Machine-learning estimates, not calculations

diamond-cubic germanium (Fd-3m), complex of a substitutional Te impurity and Li in an interstitial position
functional: ML-DFT-HSE06
remark: shallow levels aren't counted
(+/3+) charge transition level above the VBM: 0.44 eV

cubic yttria, complex of Ga at the Y position and Na in an interstitial position
functional: ML-predicted DFT-HSE06
pairing energy for Ga_Y²⁻ + Na_i⁺ ⇌ (Ga_Y–Na_i)⁻ (positive means attraction): 1.17 eV

carbon (C) (Fd-3m), interstitial Zr (Zr_i) diffusion, diamond-cubic, q=+4
functional: ML-predicted DFT-r2SCAN
migration barrier: 2.69 eV

2H-molybdenum disulphide, complex of Ca at the Mo position and P at the S position
functional: estimated DFT-HSE06
remark: shallow levels aren't counted
(0/+) charge transition level above the VBM: 0.06 eV

monoclinic ZrO2 (P21/c), Zn on Zr's site next to a vacancy of Zr
functional: ML-DFT-HSE06
remark: shallow levels aren't counted
(6-/4-) charge transition level above the VBM: 2.55 eV

ferroelectric orthorhombic hafnia, complex of Mg at the Hf position and Co in an interstitial position
functional: ML-estimated DFT-HSE06
remark: shallow levels aren't counted
(0/+) charge transition level above the VBM: 2.19 eV

cubic boron arsenide, complex of an As-on-B antisite defect and Sc at the B position
functional: ML-estimated DFT-HSE06
remark: shallow levels aren't counted
(0/+) charge transition level above the VBM: 1.24 eV

gallium(III) oxide (Ga2O3) (C2/m), interstitial Te (Te_i) diffusion, β-phase, q=0
functional: ML-estimated DFT-r2SCAN
migration barrier: 0.38 eV

zincblende gallium arsenide (F-43m), complex of B at the Ga position and Cl in an interstitial position
functional: surrogate DFT-HSE06
remark: shallow levels aren't counted
(-/0) charge transition level above the VBM: 0.8 eV

alpha-aluminum oxide, complex of the Al vacancy and the Al vacancy
functional: ML-estimated DFT-HSE06
pairing energy for V_Al⁰ + V_Al⁺ ⇌ (V_Al–V_Al)⁺ (positive means attraction): 1.28 eV

Cu2O (Pn-3m), As migration by the interstitial mechanism, cuprite, charge -1
functional: surrogate DFT-HSE06
migration barrier: 0.67 eV

rhombohedral perovskite LAO, complex of Sn at the La position and Ti at the Al position
functional: ML-estimated DFT-HSE06
pairing energy for Sn_La⁻ + Ti_Al⁺ ⇌ (Sn_La–Ti_Al)⁰ (positive means attraction): 0.37 eV

wurtzite AlN (P63mc), Mg on Al's site next to Ta on Al's site
functional: ML-DFT-HSE06
remark: shallow levels aren't counted
(0/+) charge transition level above the VBM: 4.05 eV

hexagonal lanthana (P-3m1), complex of Ti at the La position and C in an interstitial position
functional: ML-DFT-HSE06
pairing energy for Ti_La⁺ + C_i⁰ ⇌ (Ti_La–C_i)⁺ (positive means attraction): 1.22 eV

wurtzite beryllium oxide, complex of N in an interstitial position and N in an interstitial position
functional: ML-DFT-HSE06
pairing energy for N_i³⁻ + N_i³⁻ ⇌ (N_i–N_i)⁶⁻ (positive means attraction): -1.55 eV

4H-SiC (P63mc), N on Si's site next to interstitial H
functional: surrogate DFT-HSE06
pairing energy for N_Si⁰ + H_i⁻ ⇌ (N_Si–H_i)⁻ (positive means attraction): 1.4 eV

diamond cubic silicon (Fd-3m), complex of a substitutional Ag impurity and vanadium in an interstitial position
functional: surrogate DFT-HSE06
pairing energy for neutral defects (positive means attraction): 2.04 eV

beta-silicon nitride (P63/m), complex of Hf at the Si position and Na at the Si position
functional: surrogate DFT-HSE06
pairing energy for Hf_Si⁰ + Na_Si⁺ ⇌ (Hf_Si–Na_Si)⁺ (positive means attraction): 0.61 eV

HfSiO4 (I41/amd), Lu on Si's site next to P on Si's site
functional: estimated DFT-HSE06
pairing energy for Lu_Si⁻ + P_Si⁻ ⇌ (Lu_Si–P_Si)²⁻ (positive means attraction): 0.06 eV

gold (Au) (Fm-3m), Y–vacancy pair moving on the Au sublattice, fcc
functional: surrogate DFT-r2SCAN
migration barrier: 1.16 eV

sinoite (disilicon dinitride oxide), complex of Ga at the Si position and vanadium in an interstitial position
functional: ML-predicted DFT-HSE06
remark: shallow levels aren't counted
(-/0) charge transition level above the VBM: 5.1 eV

ZrSiO4 (I41/amd), F on O's site next to Sc on Zr's site
functional: ML-predicted DFT-HSE06
pairing energy for F_O⁺ + Sc_Zr⁰ ⇌ (F_O–Sc_Zr)⁺ (positive means attraction): 0.3 eV

HfZrO4 (Pc), Ga on O's site next to Se on O's site, an ordered alloy
functional: estimated DFT-HSE06
pairing energy for neutral defects (positive means attraction): 1.02 eV

α-quartz germania (P3121), complex of Ta at the Ge position and Y at the Ge position
functional: ML-DFT-HSE06
pairing energy for E_F = E_v + E_g/2 (positive means attraction): 0.98 eV